These calculated values have been blurred a little, so none is exact

monoclinic HfO2, O interstitial by approximate HSE06 => +2/+1 level, VBM-referenced 0.74 eV
4H-SiC, C on Si's site next to Cl on C's site by approximate HSE06 (remark: C_Si–Cl_C can rearrange into a lower defect) => transition level above valence band (+3/+2) 0.73 eV
wurtzite AlN, interstitial N atom and B at a site normally held by Al on neighbouring sites by approximate HSE06 => transition level above valence band (+2/+1) 0.76 eV
β-Si3N4 (P63/m), nearest-neighbor pair of Hf at a Si site and C replacing a Si atom by approximate HSE06 => 0/-1 level relative to the VBM 3.5 eV
α-Al2O3, Al vacancy by approximate HSE06 (remark: v_Al can rearrange into a lower defect) => (-2/-3) level measured from the valence band maximum 1.7 eV
wurtzite GaN (P63mc), Fe replacing a Ga atom next to Si replacing a Ga atom by approximate HSE06 => transition level above valence band (+1/0) 2.61 eV
bixbyite Y2O3, Hf on Y's site next to interstitial H by approximate HSE06 => E(+2/0) − E_VBM 3.05 eV
cuprite Cu2O, Cl_O substitutional defect adjacent to an extra H atom between lattice sites by approximate HSE06 => ε(0/-1) referenced to the valence band edge 2.21 eV
α-quartz SiO2 (P3221), one F atom in place of a host O atom with an interstitial H atom as its nearest neighbour by approximate HSE06 => ε(0/-2) referenced to the valence band edge 7.65 eV
monoclinic ZrO2, Sc at a site normally held by Zr immediately neighbouring an empty O lattice site by approximate HSE06 => ε(0/-1) referenced to the valence band edge 4.55 eV